Rough figures, taken from calculations and perturbed at random

With approximate HSE06, we obtain for F on O's site next to a vacancy of Ti in anatase TiO2 (remark: the host may rearrange around F_O–v_Ti(+1)) a ε(+1/-3) above the valence band maximum of 1.87 eV.
With approximate HSE06, we obtain for the nearest-neighbour configuration of the S-on-O substitution and a vacancy left by a missing Zn atom in zincite (ZnO) (remark: S_O–v_Zn(+4) can rearrange into a lower defect; S_O–v_Zn(+4) may not be converged; S_O–v_Zn can rearrange into a lower defect) a location of ε(+4/+1) above the valence band edge of 1.42 eV.
Calculations on the 1NN complex of a single Mg atom replacing Ga with the O_P substitutional defect in zinc-blende GaP with approximate HSE06 yield a location of ε(-1/-2) above the valence band edge of 1.66 eV.
Calculations on the Al_Si-F_i pair in 4H-SiC in P63mc with approximate HSE06 (remark: at or just beyond a band edge in HSE06) yield a position of the +1/0 level above the VBM of 0.26 eV.
With approximate HSE06, we obtain for the C_O-F_i pair in α-quartz SiO2 (remark: C_O–F_i(-3) can rearrange into a lower defect; C_O–F_i(-3) may not be converged; C_O–F_i can rearrange into a lower defect) a ε(-1/-3) above the valence band maximum of 5.74 eV.
Calculations on the nearest-neighbour pair of an extra H atom between lattice sites and an empty N lattice site in β-Si3N4 with approximate HSE06 (remark: the host may rearrange around v_N–H_i(0)) yield a ε(+2/0) above the valence band maximum of 1.11 eV.
Calculations on the Mg_Hf-Li_i complex in monoclinic HfO2 in P21/c with approximate HSE06 (remark: at or just beyond a band edge in HSE06) yield a -1/-2 level, VBM-referenced of 5.49 eV.
With approximate HSE06, we obtain for the C_Al-Y_Al complex in α-Al2O3 (remark: C_Al–Y_Al(-3) can rearrange into a lower defect; C_Al–Y_Al(-3) is lower with its parts further apart; C_Al–Y_Al(-3) has rearranged away from the named sites; C_Al–Y_Al(-4) has rearranged away from the named sites; the host may rearrange around C_Al–Y_Al(-4)) a position of the -3/-4 level above the VBM of 6.37 eV.
With approximate HSE06, we obtain for magnesium substituting for gallium beside aluminum at a gallium site in wurtzite GaN in P63mc a transition level above valence band (0/-1) of 0.01 eV.
Calculations on Si on the In sublattice as a nearest neighbour of a single Zn atom replacing In in bixbyite In2O3 with approximate HSE06 (remark: the host may rearrange around Si_In–Zn_In(+2)) yield a transition level above valence band (+2/+1) of 0.11 eV.
Calculations on an Y atom occupying a Zr site beside Ti in place of one Hf atom in Hf0.5Zr0.5O2 in hafnia's polar orthorhombic form, with Hf and Zr in alternate (001) planes with approximate HSE06 yield a transition level above valence band (0/-1) of 0.36 eV.
Calculations on N on O's site in hafnon (HfSiO4) with approximate HSE06 yield a transition level above valence band (+2/+1) of 1.21 eV.
With approximate HSE06, we obtain for N on Si's site in Si-I a transition level for +1/0 relative to the VBM of 0.17 eV.
Calculations on a complex of the O vacancy and a vacancy left by a missing Ge atom at nearest-neighbour separation in rutile GeO2 with approximate HSE06 (remark: v_Ge–v_O can rearrange into a lower defect) yield a ε(-1/-2) referenced to the valence band edge of 1.69 eV.
Calculations on Nb on Zr's site next to interstitial F in monoclinic ZrO2 with approximate HSE06 (remark: Nb_Zr–F_i can rearrange into a lower defect) yield a -1/-2 thermodynamic level (from VBM) of 4.77 eV.
With approximate HSE06, we obtain for the O-on-N substitution next to substitutional F on the O site in Si2N2O in Cmc21 an energy of the +2/0 transition above the valence band top of 3.35 eV.
Calculations on the Ge monovacancy paired with an empty Si lattice site at nearest-neighbour distance in zinc-blende SiGe in F-43m (an ordered alloy) with approximate HSE06 (remark: v_Ge–v_Si(0) can rearrange into a lower defect; v_Ge–v_Si can rearrange into a lower defect) yield a ε(+1/0) − E_V of 0.33 eV.
With approximate HSE06, we obtain for the first-neighbour pair formed by the O monovacancy and the La vacancy in rhombohedral perovskite LaAlO3 a transition level above valence band (0/-1) of 0.98 eV.